Na2BiSbS4 (space group P-1)
functional: ML-hybrid DFT (HSE06)
ε∞: 7.19

monoclinic KN5O2P (space group P2_1/c, #14)
functional: ML-DFT (r2SCAN)
ε∞: 2.58

orthorhombic As2Ca2O7 (space group Ima2, #46)
functional: ML-DFT (r2SCAN)
high-frequency dielectric constant ε∞ (r2SCAN): 3.35

rhombohedral CO2Zr2 (space group R-3m, #166)
functional: ML-DFT (r2SCAN)
high-frequency dielectric constant ε∞ (r2SCAN): 8.6

cubic Ga3Na3O12W2 (space group Ia-3d, #230)
functional: ML-r²SCANh
ε∞: 3.66

orthorhombic K2LiSb5Se2Si4 (space group Cmc2_1, #36)
functional: ML-DFT (r2SCAN)
high-frequency dielectric constant ε∞ (r2SCAN): 8.3

CuAlTe2 (space group Pca21)
functional: ML-DFT (r2SCAN)
high-frequency dielectric constant ε∞ (r2SCAN): 8.6

Rb2MnSe2 (space group Ibam)
functional: ML-r²SCAN+rVV10 and HSE06
ε∞: 3.77

Ga3TaO7 (space group P63/mcm)
functional: ML-DFT (r2SCAN)
high-frequency dielectric constant ε∞ (r2SCAN): 4.08

monoclinic AlNaTe2 (space group C2/m, #12)
functional: ML-DFT (r2SCAN)
high-frequency dielectric constant ε∞ (r2SCAN): 5.48

Sr3MnZn3CdO8 (space group R-3m)
functional: ML-r²SCAN+U
ε∞: 4.05

rhombohedral AsGaTeZn (space group R3m, #160)
functional: ML-DFT (r2SCAN)
high-frequency dielectric constant ε∞ (r2SCAN): 10.2

monoclinic B21BeP3Si3 (space group Pm, #6)
functional: ML-DFT (r2SCAN)
ε∞: 8.5

Zn2Ge2AsP3 (space group C2)
functional: ML-HSEsol
ε∞: 10.4

Sr2Sb2S5 (space group Ima2)
functional: ML-DFT (r2SCAN)
high-frequency dielectric constant ε∞ (r2SCAN): 8.01

olivine-type Cl4Na2Zn
functional: ML-DFT (r2SCAN)
high-frequency dielectric constant ε∞ (r2SCAN): 2.45

triclinic Mo5O22PdSrZr2 (space group P-1, #2)
functional: ML-DFT (r2SCAN)
ε∞: 4.08

aphthitalite (K3NaO8S2)
functional: ML-hybrid DFT (HSE06)
ε∞: 2.25

ZnMgO2 (space group Cmme)
functional: ML-hybrid DFT (HSE06)
ε∞: 3.48

monoclinic (C2H10N2)Br2 (space group C2/m, #12)
functional: ML-hybrid DFT (HSE06)
ε∞: 2.77

orthorhombic HMgO5PZn (space group P2_12_12_1, #19)
functional: ML-DFT (r2SCAN)
ε∞: 2.80

monoclinic O5SrZr2 (space group P2_1, #4)
functional: ML-DFT (r2SCAN)
high-frequency dielectric constant ε∞ (r2SCAN): 4.13

trigonal Ge4SSe2Te (space group P-3m1, #164)
functional: ML-hybrid DFT (HSE06)
ε∞: 20.9

trigonal BIn2N3 (space group P3_121, #152)
functional: ML-r²SCAN and r²SCAN+rVV10
ε∞: 6.34

trigonal Ba2O3Sr (space group P-3m1, #164)
functional: ML-DFT (r2SCAN)
ε∞: 3.77

Cs4Po2W2S9 (space group Cmc21)
functional: ML-DFT (r2SCAN)
ε∞: 4.50

tetragonal F2OTi (space group P4/mmm, #123)
functional: ML-hybrid DFT (HSE06)
ε∞: 3.62

monoclinic As2GeS2Te2Zn (space group C2, #5)
functional: ML-DFT (r2SCAN)
ε∞: 9.8

monoclinic HO2V (space group P2_1/m, #11)
functional: ML-r²SCAN and HSE06
ε∞: 4.21

monoclinic CaHfO8P2 (space group C2/m, #12)
functional: ML-hybrid DFT (HSE06)
ε∞: 2.78

Ni6PdO8 (space group Fm-3m)
functional: ML-DFT (r2SCAN)
ε∞: 6.03

TiIrSn (space group Cm)
functional: ML-DFT (r2SCAN)
ε∞: 22.5